{"formula": "AsP2Se6", "sg": "P2_1/c, no. 14", "case": "phosphorus–selenium anti-site defect pair, charge: 0", "xc": "ML-r2SCAN meta-GGA", "energy to exchange two nearby atoms [eV]": 1.90}
{"formula": "Sc3ZrS4", "sg": "P2/c, no. 13", "case": "scandium–sulfur anti-site defect pair, charge: 0", "xc": "ML-r2SCAN meta-GGA", "energy to exchange two nearby atoms [eV]": 7.13}
{"formula": "Ti2Si9AgSn7", "sg": "P3m1, no. 156", "case": "silicon–tin anti-site defect pair, charge: 0", "xc": "ML-r2SCAN meta-GGA", "energy to exchange two nearby atoms [eV]": -0.25}
{"formula": "CaNiOTe", "sg": "P21/m", "case": "Ni and Te on each other's sites, charge: 0", "xc": "ML-r2SCAN+U", "energy to exchange two nearby atoms [eV]": 3.22}
{"formula": "TiLu", "sg": "P4/mmm, no. 123", "case": "lutetium–titanium anti-site defect pair, charge: 0", "xc": "ML-r2SCAN meta-GGA", "energy to exchange two nearby atoms [eV]": 0.97}
{"formula": "ordered Al0.5Ga0.5Sb", "sg": "I-42d, no. 122", "case": "gallium–aluminum anti-site defect pair, charge: 0", "xc": "ML-r2SCAN+rVV10", "energy to exchange two nearby atoms [eV]": 0.02}
{"formula": "ZrB12", "sg": "I4/mmm", "case": "B and Zr on each other's sites, charge: 0", "xc": "ML-r2SCAN meta-GGA", "energy to exchange two nearby atoms [eV]": 6.69}
{"formula": "La6Au5Ge", "sg": "Cmmm, no. 65", "case": "gold–germanium anti-site defect pair, charge: 0", "xc": "ML-r2SCAN meta-GGA", "energy to exchange two nearby atoms [eV]": -0.13}
{"formula": "KLiS", "sg": "P4/nmm, no. 129", "case": "potassium–lithium anti-site defect pair, charge: 0", "xc": "ML-r2SCAN meta-GGA", "energy to exchange two nearby atoms [eV]": 2.14}
{"formula": "Ca5Ni5P4N6", "sg": "P2/m, no. 10", "case": "nitrogen–nickel anti-site defect pair, charge: 0", "xc": "ML-r2SCAN meta-GGA", "energy to exchange two nearby atoms [eV]": 2.66}
{"formula": "Hf3RhC", "sg": "Cmcm, no. 63", "case": "carbon–hafnium anti-site defect pair, charge: 0", "xc": "ML-r2SCAN meta-GGA", "energy to exchange two nearby atoms [eV]": 9.12}
{"formula": "Ba2ScBi5S11", "sg": "P2_1/m, no. 11", "case": "scandium–bismuth anti-site defect pair, charge: 0", "xc": "ML-r2SCAN+rVV10", "energy to exchange two nearby atoms [eV]": 0.23}
{"formula": "SrMg3In", "sg": "Pmma, no. 51", "case": "indium–strontium anti-site defect pair, charge: 0", "xc": "ML-r2SCAN meta-GGA", "energy to exchange two nearby atoms [eV]": 1.83}
{"formula": "CdMnGa4Se8", "sg": "P-4, no. 81", "case": "cadmium–gallium anti-site defect pair, charge: 0", "xc": "ML-r2SCAN+rVV10", "energy to exchange two nearby atoms [eV]": 0.75}
{"formula": "ordered Ge0.25Si0.75O2", "sg": "P3_221, no. 154", "case": "germanium–silicon anti-site defect pair, charge: 0", "xc": "ML-r2SCAN meta-GGA", "energy to exchange two nearby atoms [eV]": -0.11}
{"formula": "Lu6Zr4O17", "sg": "P2/c, no. 13", "case": "zirconium–lutetium anti-site defect pair, charge: 0", "xc": "ML-r2SCAN meta-GGA", "energy to exchange two nearby atoms [eV]": 0.26}
{"formula": "CuNiS2", "sg": "I-42d, no. 122", "case": "nickel–copper anti-site defect pair, charge: 0", "xc": "ML-r2SCAN meta-GGA", "energy to exchange two nearby atoms [eV]": 0.43}
{"formula": "Mg6GeO8", "sg": "Fm-3m", "case": "Mg and Ge on each other's sites, charge: 0", "xc": "ML-r2SCAN meta-GGA", "energy to exchange two nearby atoms [eV]": 1.97}
{"formula": "CaTi4(TaO4)6", "sg": "R-3, no. 148", "case": "calcium–titanium anti-site defect pair, charge: 0", "xc": "ML-r2SCAN meta-GGA", "energy to exchange two nearby atoms [eV]": 2.82}
{"formula": "Ca2Te3Pd2S2", "sg": "P-1, no. 2", "case": "calcium–sulfur anti-site defect pair, charge: 0", "xc": "ML-r2SCAN+rVV10", "energy to exchange two nearby atoms [eV]": 3.07}
{"formula": "ordered Rb0.75Na0.25Fe2Te0.75S2.25", "sg": "Cmcm, no. 63", "case": "iron–sulfur anti-site defect pair, charge: 0", "xc": "ML-r2SCAN meta-GGA", "energy to exchange two nearby atoms [eV]": 3.63}
{"formula": "ordered ZnGe0.5Si0.5As2", "sg": "I-4, no. 82", "case": "germanium–silicon anti-site defect pair, charge: 0", "xc": "ML-r2SCAN+rVV10", "energy to exchange two nearby atoms [eV]": 0.01}
{"formula": "C14H12ScN5O8", "sg": "Aea2, no. 41", "case": "nitrogen–oxygen anti-site defect pair, charge: 0", "xc": "ML-r2SCAN+rVV10", "energy to exchange two nearby atoms [eV]": 2.21}
{"formula": "Ho4SeS2", "sg": "R-3m, no. 166", "case": "selenium–holmium anti-site defect pair, charge: 0", "xc": "ML-r2SCAN meta-GGA", "energy to exchange two nearby atoms [eV]": 5.83}